Estimates, from a fitted model

# ML-estimated atomic volume [Å³]; ML-estimated Debye temperature θ_D [kelvins]
Pr1.96Gd0.04O3 | 16.05 351
EuCu1.32Ga0.5Sb2 | 23.7 203
Na4MgAs2 | 26.3 282
CuC3PClO3 | 17.16 241
Y8Ga2CoSb2Se19 | 24.0 241
Sr2Tb3SiSb3O16 | 13.15 440
Ge2Ru2S | 15.48 360
Mn7As4Br2O16 | 13.86 378